ML-hybrid DFT (HSE06) gives MgZnAl4Sb4Te2 in Pmn21 an estimated band gap of 1.9 eV.
ML-DFT (r2SCAN) gives ZrTaV2Ge4 in P21/c an electron-phonon resistivity at 300 K of 79 μΩ cm.
ML-r²SCAN+rVV10 predicts that a (100)-oriented surface of barium yttrium aluminum telluride (Ba2YAlTe5) in Cmc21, orthorhombic has a specific surface energy of 0.7 J/m2.
an ML model of a dielectric-dependent hybrid + SOC gives the β-Al1.25In0.5Ga0.25O3/β-Al0.5In0.25Ga1.25O3 heterojunction, (010) orientation, at the in-plane lattice constant of β-Al1.5Ga0.5O3 (remark: this method failed a lab check) a conduction band offset of the second layer with respect to the first layer of -0.1 eV.
ML-r²SCAN+rVV10 with HSE06 band edges gives the SrNb2O6(010) (P21/c)/AgCoO2(0001) (P63/mmc) interface a valence band offset of the film with respect to the substrate of -2.7 eV.
ML-DFT (r2SCAN) predicts that calcium cadmium fluoride (CaCdF6) in P-1, triclinic has a heat of formation of -2.4 eV per atom.
ML-hybrid DFT (HSE06) predicts that V3Fe2W3O16 in Pmn21 has an estimated band gap of 1.2 eV.
ML-r²SCAN on a learned potential's paths gives S_i migration in manganese chromium sulfide (Mn3Cr3S8) in P63/m, hexagonal (path: the easiest) a barrier height for migration of 0.5 eV.
ML-r²SCAN+rVV10 gives NdCoIn4 intermetallic in Pmma, orthorhombic a compression modulus of 78 GPa.
ML-DFT (PBEsol) gives Y8As4S3 (010) in C2/m, monoclinic a specific surface energy of 0.7 J/m2.
ML-DFT (r2SCAN) predicts that Ca2Mg8Zn2Cu2Pd8Pt in P4mm, tetragonal has a plasma energy of 5.1 eV.
ML-r²SCAN+rVV10 predicts that a-La0.84H0.16 (mass density 2.238 g cm⁻³) (remark: a learned potential made the glass) has a formation energy per atom of -0.1 eV per atom.
ML-HSE06 + SOC predicts that the Sn0.125Si0.875/ZnSe heterojunction, (001) orientation, at the in-plane lattice constant of GaAs (remark: this method failed a lab check) has a valence band offset of the first layer with respect to the second layer of 1.0 eV.
ML-DFT (r2SCAN) gives CrCuHgSrS4 in I-4, tetragonal a modulus of elasticity in shear of 18 GPa.
ML-r²SCAN+rVV10 with HSE06 band edges predicts that the ZrSe2(0001) (P-3m1)/SnO2(100) (P42/mnm) interface, lattice match 2 has a valence band offset of the film with respect to the substrate of 2.9 eV.
ML-DFT (r2SCAN) predicts that the BeAl/a-HfO2 interface (remark: a learned potential made the glass) has a work of adhesion W_ad for rigid separation of 2.6 J/m2.
ML-r²SCAN+rVV10 predicts that FrLiMgTe2 in I-4m2 has a heat of formation of -1.2 eV per atom.
ML-DFT (r2SCAN) predicts that the dilute limit of Ga doping in fcc Pt has an enthalpy of solution from the pure element of -1.8 eV.
an ML model of a dielectric-dependent hybrid + SOC predicts that the β-Ga1.25Al0.75O3/β-AlGaO3 heterojunction, (010) orientation, at the in-plane lattice constant of β-Al0.5Ga1.5O3 (remark: this method failed a lab check) has a valence band offset of the first layer with respect to the second layer of 0.0 eV.
ML-DFT (r2SCAN) predicts that cerium gadolinium nitride (CeGdN2) in R-3m, rhombohedral has a plasma energy ħω_p (r2SCAN) of 2.3 eV.
ML-DFT (r2SCAN) gives CuSnPSe (100) in Pca21, orthorhombic an ionization potential of 4.9 eV.
ML-r²SCAN+U predicts that lead manganese tin oxide (Pb8MnSn6O21) in R-3c, rhombohedral has an electron effective mass m* of 0.5 m₀.
ML-DFT (r2SCAN) predicts that Sc4Ni3Cu in R-3m has a modulus of elasticity in shear of 46 GPa.
ML-HSE06 + SOC predicts that In0.5Ga0.5As/In0.875Al0.125As0.1875P0.8125 on InP(001) (remark: this method failed a lab check) has a valence band offset of the first layer with respect to the second layer of 0.4 eV.
ML-r²SCAN+rVV10 with HSE06 band edges gives monolayer GeSe on Pt(100) (remark: this method failed a lab check) a Φ_Bn of 0.8 eV.
ML-r²SCAN+rVV10 predicts that Rh(001) deposited on ZrC(001) (rock salt type) (remark: this method failed a lab check) has a W_sep of 3.8 J/m2.
ML-DFT (r2SCAN) gives Zr4CP3 (11-22) in P63/mmc, hexagonal a specific surface energy of 1.8 J/m2.
ML-BEEF-vdW, on RPBE's structures predicts that a (101)-oriented surface of zirconium tin antimonide (ZrSnSb) in Pnma, orthorhombic has an energy of adsorption E_ad of hydrogen at the BEEF-vdW level of -0.4 eV.
ML-DFT (r2SCAN) predicts that PbHg3S4 in I-42m (at 300 K) has an isotopically pure lattice thermal conductivity of 0.4 W/m·K.
ML-DFT (r2SCAN) predicts that Cu4Be3 intermetallic in I4/mmm, tetragonal has an electron-phonon resistivity at 300 K of 5 μΩ cm.
ML-hybrid DFT (HSE06) predicts that ZnLuAsSe in I212121, orthorhombic has a heat of formation of -1.2 eV per atom.
ML-HSE06 + SOC gives the Ga0.125In0.875As/In0.125Al0.75Ga0.125As0.75Sb0.25 heterojunction, (001) orientation, at the in-plane lattice constant of InP (remark: this method failed a lab check) a valence band offset of the first layer with respect to the second layer of 0.2 eV.